crystal	space group	case	theory	remark	result
NbRh/AlGaN2(000-1) stack	-	-	ML-r²SCAN with HSE06 band edges	this method failed a lab check	electron barrier 1.5 eV
CuBO2	I-42d, #122	neutral Cu-site vacancy, Cu-rich limit	ML-r²SCAN	-	formation energy -0.5 eV
Y2Sc4O9	C2/m	-	ML-r²SCAN	-	formation energy -3.8 eV per atom
AlAsP (6.25% P)/InAlAs (56.25% In) heterojunction on a (001) GaAs substrate	-	-	ML-HSE06 + spin-orbit coupling	this method failed a lab check	hole barrier from the first layer into the second -0.5 eV
Ta2Se/6H-SiC(0001) stack	-	-	ML-r²SCAN with HSE06 band edges	this method failed a lab check	electron barrier 0.5 eV
Ca7Zr(BO3)6	R-3, #148	O-site vacancy	ML-DD-RSH-CAM	further charges may be stable	transition level above valence band (+1/0) 5.3 eV
Cd0.625Mg0.375S0.1875Se0.8125/Zn0.5625Mg0.4375S0.75Te0.25 heterojunction on a (001) In0.375Al0.625As substrate	-	-	ML-HSE06 + spin-orbit coupling	this method failed a lab check	electron barrier from the first layer into the second 0.7 eV
barite-type RbClO4	-	-	ML-r²SCAN	-	mean linear thermal expansion at 300 K 32 ppm/K
CsUO3Br	P21/m, #11	-	ML-r²SCAN	-	static dielectric constant 10
PtCr2Al10	Cmcm, #63	-	ML-r²SCAN	-	formation energy -0.3 eV per atom
Zn9CdTe2Se8	I4/mmm	Fe on Zn's site	an ML model of the study of a defect (r²SCAN+rVV10, against HSE06's band edges, with one trapped carrier's self-interaction removed)	further charges may be stable	defect's formation energy in mid-gap, under the growth that favours it 0.2 eV
non-crystalline Y2O3-Al2O3-ZrO2 (molar ratio 50:25.4:24.6)	-	-	ML-r²SCAN with HSE06's shift	a learned potential made the glass; this method failed a lab check	predicted Tauc gap 5.5 eV
ZnGa8	I4/mmm, #139	-	ML-r²SCAN	-	bulk modulus 62 GPa
NaTa0.5Sb0.5O3/sodium niobate heterojunction on a (001) LaScO3 substrate	-	-	an ML model of a dielectric-dependent hybrid + spin-orbit coupling	this method failed a lab check	electron barrier from the first layer into the second -1.0 eV
(10-2) Sc2S3 surface	P21/m, #11	from the bulk band edges	ML-r²SCAN+rVV10	-	ionization potential 6.4 eV
non-crystalline Se45Zn31Te12S12	-	-	ML-r²SCAN with HSE06's shift	a learned potential made the glass; this method failed a lab check	predicted Tauc gap 1.4 eV